Predictions of a model fitted to DFT for known or invented materials:

According to ML-r2SCAN meta-GGA, the (120) surface of Pd6Zn5In (space group Cmmm) has a surface energy of 1.34 J/m2. According to ML-r2SCAN meta-GGA, a (100)-oriented surface of Eu2Ga3Co22Si4Ge3 (space group P4mm) has a surface energy of 1.77 J/m2. According to ML-r2SCAN+rVV10, a (130)-oriented surface of Ba2ZnAs2 (space group Ibam) has a surface energy of 0.58 J/m2. According to ML-r2SCAN meta-GGA, the (10-14) surface of ScLuO3 (space group R-3c) has a surface energy of 1.34 J/m2.